Approximate values from a learned model (not calculations):

[ML-r²SCAN] GeLi2Zn (Fm-3m): estimated band gap with SOC = 0.00 eV